Within ML-r2SCAN meta-GGA, orthorhombic CrRuB8 in P2_12_12 is found to have a reflectivity (650 nm) of 43.6 %.
Nd2Ni3Sb2Pd3 in Pm was studied in ML-r2SCAN meta-GGA, where its reflectivity (650 nm) equals 52.1 %.
Within ML-r2SCAN meta-GGA, rhombohedral Ba3Pd8Bi in R3m is found to have a reflectivity (650 nm) of 49.3 %.
Sc2CrGa in Fm-3m was studied in ML-r2SCAN meta-GGA, where its reflectivity (650 nm) equals 47.0 %.
orthorhombic Sr3Ru in Cmcm was studied in ML-r²SCAN+rVV10, where its reflectivity (650 nm) equals 53.0 %.
orthorhombic Al4N3 in Cmmm was studied in ML-r2SCAN meta-GGA, where its reflectivity (650 nm) equals 32.1 %.
Within ML-r2SCAN meta-GGA, tetragonal ZrIr4SnAs2 in P4/mmm is found to have a reflectivity (650 nm) of 51.9 %.
Within ML-r2SCAN meta-GGA, tetragonal MoCo2Pd in P4/mmm is found to have a reflectivity (650 nm) of 67.1 %.
tetragonal PRh4Al3 in P4/mmm was studied in ML-r2SCAN meta-GGA, where its reflectivity (650 nm) equals 47.5 %.
cubic UMn3Fe3Si2Ir3 in Pn-3 was studied in ML-r2SCAN meta-GGA, where its reflectivity (650 nm) equals 54.6 %.
Ti2InSb2 in I4/mmm was studied in ML-r2SCAN meta-GGA, where its reflectivity (650 nm) equals 49.4 %.
Within ML-r2SCAN meta-GGA, monoclinic SrAl3As in C2/m is found to have a reflectivity (650 nm) of 55.0 %.